Approximate values: calculated results with some random noise added.

Modelling the Ge_{Si}–Al_{Si} complex in 4H-SiC (#186) with approximate HSE06, one finds that the E_bind (neutral pair from neutral constituents, positive = bound) is 0.31 eV.
The table lists the approximate HSE06 segregation energy E_seg from the Al0.25Ga0.75As interior for Ge in place of Al or Ga at the interface of Al0.25Ga0.75As on GaAs(001) (1.56×10¹⁴ per cm²) as about 0.00 eV.
If approximate r²SCAN+rVV10 with HSE06 band edges is used for monolayer WSTe stacked on monolayer ZrS2 (remark: unreliable, as it has next to no gap), the resulting electron barrier from ZrS2 into WSTe is about 1.84 eV.
The predicted E_m (3D) for Al migration by the vacancy mechanism in Sc2O3 (Ia-3, bixbyite, on Sc's site, paired with a vacancy of Sc, charge -3), using approximate HSE06, is about 1.9 eV.
Here the segregation energy E_seg from the GaAs interior for Sc_Al or Sc_Ga at the Al0.5Ga0.5As/GaAs(001) interface (at a coverage of 1.56 × 10¹⁴ atoms cm⁻²) is given by approximate r2SCAN as about -0.13 eV.
We consider F-43m BAs(111)B on P-3m1 La2O3(0001), for which the approximate r²SCAN+rVV10 with HSE06 band edges electron barrier from La2O3 into BAs is about -0.30 eV.
Result for Si migration by the vacancy mechanism in BN (F-43m, zinc-blende, on B's site, paired with a vacancy of B, charge -2), approximate HSE06 level, highest transition-state energy among solute hops: 1.18 eV.
For the metastable trap depth E_c − E_t (+/0) for the H_{i}–S_{O} complex in m-HfO2 (remark: a level of S_O–H_i may be missing), the approximate HSE06 value is about 0.48 eV.
When He interstitial migration in zincblende InP (neutral charge state) is treated with approximate HSE06, the E_m (3D) is 0.49 eV.
